Estimated by a model fitted to DFT

Task: estimate the ML-predicted r2SCAN+rVV10 result for P63/mmc Ru(10-10) on Pnma Ca2Si(001) (remark: this method failed a lab check: work of separation).
Answer: separation work 3 J/m2

Q: What does ML-predicted r2SCAN+rVV10 give for P4/mbm Hf3Ge2(110) on Pnnm Zr2Se(110)?
A: The separation work is 3.2 J/m2.

Task: estimate the ML-predicted r2SCAN+rVV10 result for a NbRh3(111)/Tl(0001) junction.
Answer: separation work 2.4 J/m2

Task: estimate the ML-predicted r2SCAN+rVV10 result for P6/mmm ZrB2(10-11) on Pm-3m Sr3SnO(110).
Answer: separation work 1.1 J/m2